Predictions of a model fitted to DFT for known or invented materials (not simulated directly):

| formula | symmetry | system | functional | ionization energy [eV] |
|---|---|---|---|---|
| Ag2Se | Cmcm, orthorhombic | (010) surface plane, from the bulk band edges | ML-DFT-HSE06 | 6.12 |
| Bi7Ta3O18 | P1, triclinic | (1-11) surface plane, from the bulk band edges | ML-DFT-r2SCAN | 5.90 |
| ordered Sr0.6Ca0.4MgCoF6 | P-31c, trigonal | (2-1-14) surface plane, from the bulk band edges | ML-r2SCAN+U | 6.53 |
| Mg3MnNi3P8O27 | Fdd2, orthorhombic | (113) surface plane, from the bulk band edges | ML-r2SCAN+U | 7.14 |